Surrogate-model predictions

| crystal | functional | remark | ideal work of separation [J/m^2] |
|---|---|---|---|
| film of platinum ditelluride (0001) [P-3m1] on calcium chromate (101) [I4$_1$/amd] | estimated r²SCAN+rVV10 | this method failed a lab check: work of separation | 0.32 |
| film of Hf$_3$Ge$_2$ (110) [P4/mbm] on Nb$_3$Al$_2$C (110) [P4$_1$32] | estimated r²SCAN+rVV10 | - | 4.47 |
| CuZn(110) on Ru-ended RuSi(111) (caesium chloride structure) | estimated r²SCAN+rVV10 | this method has passed no lab check, and failed one on pairs that react | 3.01 |
| film of palladium monosilicide (111) [Pnma] on copper (110) [Fm-3m] | estimated r²SCAN+rVV10 | - | 2.87 |
| film of MgAg (110) [Pm-3m] on PtSn (10-10) [P6$_3$/mmc] | estimated r²SCAN+rVV10 | - | 1.75 |
| film of TiTc (111) [Pm-3m] on LaNi$_2$ (100) [Fd-3m] | estimated r²SCAN+rVV10 | - | 3.65 |
| film of zirconium disilicide (001) [Cmcm] on titanium carbide (100) [Fm-3m] | estimated r²SCAN+rVV10 | - | 2.63 |
| Fm-3m TiC(100) on P213 CoSi(100) | estimated r²SCAN+rVV10 | - | 3.4 |
| film of ruthenium (0001) [P6$_3$/mmc] on NdGa$_2$ (0001) [P6/mmm] | estimated r²SCAN+rVV10 | - | 3.96 |
| ruthenium (0001)–silicon nitride (10−10) (α-silicon nitride structure) interface | estimated r²SCAN+rVV10 | this method failed its lab check | 2.8 |
| film of iridium (110) [Fm-3m] on mercuric fluoride (100) [Fm-3m] | estimated r²SCAN+rVV10 | this method failed a lab check: work of separation | 2.47 |
| I4/mcm Cr5B3(001) on I4/mmm Sr4P2O(001) | estimated r²SCAN+rVV10 | this method failed a lab check: work of separation | 1.99 |
| Fd-3m LiGa(100) on I41/amd MoB(001) | estimated r²SCAN+rVV10 | - | 2.51 |
| chromium (110)–strontium molybdate(IV) (110) (cubic perovskite structure) interface | estimated r²SCAN+rVV10 | this method has passed no lab check, and failed one on pairs that react | 2.84 |
| film of YMg (110) [Pm-3m] on BaB$_2$Se$_6$ (001) [Cmce] | estimated r²SCAN+rVV10 | this method failed a lab check: work of separation | 2.48 |
| film of silica (110) [I-42d] on tantalum oxynitride (100) [P2$_1$/c] | estimated r²SCAN+rVV10 | - | 2.84 |
| Mg(0001) on HfO2(001) (baddeleyite structure) | estimated r²SCAN+rVV10 | this method failed a lab check: a work of adhesion's change between two substrates | 1.12 |
| film of Zr$_2$InN (0001) [P6$_3$/mmc] on Ca$_3$GeO (110) [Imma] | estimated r²SCAN+rVV10 | this method failed a lab check: work of separation | 1.89 |
| film of V$_2$GaC (0001) [P6$_3$/mmc] on strontium carbonate (001) [Pnma] | estimated r²SCAN+rVV10 | this method failed a lab check: work of separation | 0.97 |
| film of ScRh$_3$ (100) [Pm-3m] on ZrCoBi (100) [F-43m] | estimated r²SCAN+rVV10 | this method failed a lab check: work of separation | 3.72 |
| film of Nb$_2$Se$_3$ (10-1) [P2$_1$/m] on K$_2$PtS$_2$ (001) [Immm] | estimated r²SCAN+rVV10 | this method failed a lab check: work of separation | 0.38 |
| film of hafnium ditelluride (0001) [P-3m1] on palladium monosilicide (101) [Pnma] | estimated r²SCAN+rVV10 | - | 0.77 |
| film of platinum (110) [Fm-3m] on hafnium diboride (11-20) [P6/mmm] | estimated r²SCAN+rVV10 | - | 5 |
| film of silver iodide (110) [F-43m] on titanium dioxide (112) [I4$_1$/amd] | estimated r²SCAN+rVV10 | - | 0.27 |
| P6/mmm BaAg5(10-10) on R-3m Sr2NI(10-14) | estimated r²SCAN+rVV10 | this method failed a lab check: work of separation | 0.76 |
| film of Zr$_2$Ni (110) [I4/mcm] on zirconium dodecaboride (111) [Fm-3m] | estimated r²SCAN+rVV10 | - | 6.9 |
| Pm-3m MgPd(110) on P42/mnm GeO2(101) | estimated r²SCAN+rVV10 | this method failed a lab check: work of separation | 2.21 |
| iron (110)–yttrium orthoaluminate (100) (orthorhombic perovskite structure) interface | estimated r²SCAN+rVV10 | this method failed a lab check: a work of adhesion's change between two substrates | 1.75 |
| film of LiGa (110) [Fd-3m] on nickel arsenide (10-11) [P6$_3$/mmc] | estimated r²SCAN+rVV10 | - | 1.89 |
| barium (110)–zirconia (101) (tetragonal zirconia structure) interface | estimated r²SCAN+rVV10 | this method failed a lab check: a work of adhesion's change between two substrates | 0.96 |
| nickel monoaluminide (110)–Si-terminated pentatungsten trisilicide (110) (W5Si3 structure) interface | estimated r²SCAN+rVV10 | this method has passed no lab check, and failed one on pairs that react | 2.83 |
| film of Nb$_3$Pt (100) [Pm-3n] on indium monoselenide (0001) [R3m] | estimated r²SCAN+rVV10 | this method failed a lab check: work of separation | 1.86 |